Neural-network predictions for known or invented materials (not simulated directly):

At the ML-r²SCAN with HSE06 band edges level, AlN (000-1) with a TiSi overlayer (remark: this method failed a lab check) shows a Schottky barrier to the conduction band of 2.15 eV.
At the ML-r²SCAN with HSE06 band edges level, WC on AlGaAs2(110) (remark: this method failed a lab check) shows a Schottky barrier to the conduction band of 0.69 eV.
According to ML-r²SCAN with HSE06 band edges, diamond (110) with an Y5Si3 overlayer (remark: this method failed a lab check) has a Schottky barrier to the conduction band of 4.15 eV.
According to ML-r²SCAN with HSE06 band edges, AlN (10-10) with a MoIr overlayer (remark: this method failed a lab check) has a Schottky barrier to the conduction band of 2.96 eV.
At the ML-r²SCAN with HSE06 band edges level, BeTe (001) with a VNi2Ga overlayer (remark: this method failed a lab check) shows a Schottky barrier to the conduction band of 1.91 eV.
According to ML-r²SCAN with HSE06 band edges, Lu on Si(110) (remark: this method failed a lab check) has a Schottky barrier to the conduction band of 0.35 eV.
According to ML-r²SCAN with HSE06 band edges, GaSb (110) with a VZn3 overlayer (remark: this method failed a lab check) has a Schottky barrier to the conduction band of 0.42 eV.
At the ML-r²SCAN with HSE06 band edges level, AlN (0001) with a VNi3 overlayer (remark: this method failed a lab check) shows a Schottky barrier to the conduction band of 2.95 eV.
According to ML-r²SCAN with HSE06 band edges, ZnO (000-1) with a V3Sn overlayer (remark: this method failed a lab check) has a Schottky barrier to the conduction band of 0.14 eV.
According to ML-r²SCAN with HSE06 band edges, SiGe (100) with a CoGa overlayer (remark: this method failed a lab check) has a Schottky barrier to the conduction band of 0.68 eV.
At the ML-r²SCAN with HSE06 band edges level, AlGaN2 (0001) with an YSe overlayer (remark: this method failed a lab check) shows a Schottky barrier to the conduction band of 1.14 eV.
At the ML-r²SCAN with HSE06 band edges level, SiGe (100) with a WP2 overlayer (remark: this method failed a lab check) shows a Schottky barrier to the conduction band of 0.67 eV.
According to ML-r²SCAN with HSE06 band edges, Rh3Te2 on O-terminated diamond(001) (remark: this method failed a lab check) has a Schottky barrier to the conduction band of 2.78 eV.
According to ML-r²SCAN with HSE06 band edges, VRh on Si(111) (remark: this method failed a lab check) has a Schottky barrier to the conduction band of 0.54 eV.
According to ML-r²SCAN with HSE06 band edges, c-BN (110) with a Ti2Pd overlayer (remark: this method failed a lab check) has a Schottky barrier to the conduction band of 3.20 eV.
At the ML-r²SCAN with HSE06 band edges level, GaN (10-10) with an Y3Si5 overlayer (remark: this method failed a lab check) shows a Schottky barrier to the conduction band of 0.70 eV.
At the ML-r²SCAN with HSE06 band edges level, YRh5 on 6H-SiC(0001) (remark: this method failed a lab check) shows a Schottky barrier to the conduction band of 1.12 eV.
According to ML-r²SCAN with HSE06 band edges, Si (110) with a NbC overlayer, with interfacial Pd (remark: this method failed a lab check) has a Schottky barrier to the conduction band of 0.48 eV.
According to ML-r²SCAN with HSE06 band edges, H-terminated diamond (100) with a Pt3Ga overlayer (remark: this method failed a lab check) has a Schottky barrier to the conduction band of 4.91 eV.
According to ML-r²SCAN with HSE06 band edges, Si (111) with a Hf5Si3 overlayer, with interfacial Ag (remark: this method failed a lab check) has a Schottky barrier to the conduction band of 0.46 eV.
At the ML-r²SCAN with HSE06 band edges level, Si (111) with a Sc3In overlayer (remark: this method failed a lab check) shows a Schottky barrier to the conduction band of 0.20 eV.
According to ML-r²SCAN with HSE06 band edges, InAs (100) with a NbIr overlayer (remark: this method failed a lab check) has a Schottky barrier to the conduction band of -0.37 eV.
At the ML-r²SCAN with HSE06 band edges level, c-BN (001) with a Ti2Ga3 overlayer (remark: this method failed a lab check) shows a Schottky barrier to the conduction band of 3.05 eV.
At the ML-r²SCAN with HSE06 band edges level, AlGaN2 (10-10) with a TaCr2 overlayer (remark: this method failed a lab check) shows a Schottky barrier to the conduction band of 1.57 eV.
According to ML-r²SCAN with HSE06 band edges, ZrRu on CdSe(0001) (remark: this method failed a lab check) has a Schottky barrier to the conduction band of -0.46 eV.
At the ML-r²SCAN with HSE06 band edges level, AlGaN2 (10-10) with a Cr overlayer (remark: this method failed a lab check) shows a Schottky barrier to the conduction band of 1.68 eV.
According to ML-r²SCAN with HSE06 band edges, CdTe (001) with a ScNi overlayer (remark: this method failed a lab check) has a Schottky barrier to the conduction band of 0.18 eV.
According to ML-r²SCAN with HSE06 band edges, AlN (10-10) with a PtBi overlayer (remark: this method failed a lab check) has a Schottky barrier to the conduction band of 3.31 eV.
At the ML-r²SCAN with HSE06 band edges level, F-terminated diamond (100) with a CoSi2 overlayer (remark: this method failed a lab check) shows a Schottky barrier to the conduction band of 1.85 eV.
According to ML-r²SCAN with HSE06 band edges, Mg2La on ZnO(0001) (remark: this method failed a lab check) has a Schottky barrier to the conduction band of -0.18 eV.
At the ML-r²SCAN with HSE06 band edges level, AlGaN2 (0001) with a CuTe overlayer (remark: this method failed a lab check) shows a Schottky barrier to the conduction band of 1.13 eV.
According to ML-r²SCAN with HSE06 band edges, ZnTe (001) with a PtSn overlayer (remark: this method failed a lab check) has a Schottky barrier to the conduction band of 1.24 eV.